These calculated values have been blurred a little, so none is exact

Crystal  Space group  Case  Functional  Remark  Result
alpha-gallium nitride  -  substitutional Ge impurity at the Ga site paired with a substitutional As impurity at the N site  approximate HSE  -  binding energy E_b for neutral pair from neutral constituents (positive means attraction) 0.21 eV
monoclinic HfO2  P21/c  Sc on Hf's site next to Y on Hf's site  approximate HSE  -  binding energy E_b for Fermi energy at the conduction band edge (positive means attraction) -0.27 eV
4H-SiC  P63mc  B on C's site next to Cl on C's site  approximate HSE  -  binding energy E_b for B_C′ + Cl_C••• ⇌ (B_C-Cl_C)•• (positive means attraction) 1.4 eV
zinc-blende GaAs  F-43m  Si on Ga's site next to Zn on Ga's site  approximate HSE  -  binding energy E_b for Si_Ga• + Zn_Ga′ ⇌ (Si_Ga-Zn_Ga)× (positive means attraction) 0.76 eV
alpha-quartz silica  -  interstitial Li atom paired with a Si vacancy  approximate HSE  the host may rearrange around v_Si–Li_i(0)  binding energy E_b for V_Si′ + Liᵢ• ⇌ (V_Si-Liᵢ)× (positive means attraction) 2.44 eV
m-zirconia  -  O self-interstitial paired with a substitutional Ge impurity at the Zr site  approximate HSE  -  binding energy E_b for Ge_Zr× + Oᵢ• ⇌ (Ge_Zr-Oᵢ)• (positive means attraction) 0.5 eV
beta-Ga2O3  C2/m  N on O's site next to Si on Ga's site  approximate HSE  -  binding energy E_b for N_O• + Si_Ga• ⇌ (N_O-Si_Ga)•• (positive means attraction) -0.37 eV
rhombohedral lanthanum aluminate  R3̄c  O vacancy paired with a substitutional Ca impurity at the La site  approximate HSE  -  binding energy E_b for Ca_La′ + V_O•• ⇌ (Ca_La-V_O)• (positive means attraction) 0.05 eV
rutile germanium dioxide  P4₂/mnm  substitutional N impurity at the O site paired with a substitutional N impurity at the O site  approximate HSE  -  binding energy E_b for N_O′ + N_O′ ⇌ (N_O-N_O)′′ (positive means attraction) -0.36 eV
diamond cubic silicon  Fd3̄m  interstitial O atom paired with a substitutional As atom  approximate HSE  -  binding energy E_b for As_Si• + Oᵢ× ⇌ (As_Si-Oᵢ)• (positive means attraction) 0.17 eV
bixbyite indium oxide  -  interstitial F atom paired with a substitutional N impurity at the O site  approximate HSE  N_O–F_i can rearrange into a lower defect; F_i can rearrange into a lower defect  binding energy E_b for N_O′ + Fᵢ′ ⇌ (N_O-Fᵢ)′′ (positive means attraction) -0.25 eV